Surrogate-model predictions

## P63/mmc Ti2AlC (0001) deposited on P4/mmm FePd (001)
ML-r²SCAN+rVV10 results
work of separation per unit area: 4.4 J/m²

## P63/mmc Ti2GaC(0001) on Pm-3m PrHg(110)
ML-r²SCAN+rVV10 results
work of separation per unit area: 2.7 J/m²

## P4/nmm SrHCl(001) on C2/m BiSe2(100)
ML-r²SCAN+rVV10 results
work of separation per unit area: 0.4 J/m²

## P63/mmc Ru (10-10) deposited on Cmcm YSi (111)
ML-r²SCAN+rVV10 results
work of separation per unit area: 3.8 J/m²